# ML estimates for known or invented materials

Calculations on Au₅SnTi₆ (Immm) with ML-DFT-r2SCAN yield a maximum plasma frequency of 4.48 eV.